Machine-learning estimates for known or invented materials (not calculations):

Calculations on Ba5Sr4Ca5Zn5Ag2 (Immm, orthorhombic) with ML-DFT-r2SCAN yield a best-axis ρλ of 30.2 ×10⁻¹⁶ Ω m². With ML-DFT-r2SCAN, we obtain for CaSi (calcium monosilicide) (P4/mmm, tetragonal) a best-axis ρλ of 16.0 ×10⁻¹⁶ Ω m². Calculations on TaVGaC (P-6m2) with ML-DFT-r2SCAN yield a best-axis ρλ of 11.4 ×10⁻¹⁶ Ω m². Calculations on Zr5TiZn6 (Cmmm, orthorhombic) with ML-DFT-r2SCAN yield a best-axis ρλ of 56.6 ×10⁻¹⁶ Ω m².